trigonal TlAl3Sr2As4 [P3m1, #156]; ML-DFT (r2SCAN); atomic volume: 26.2 Å³ per atom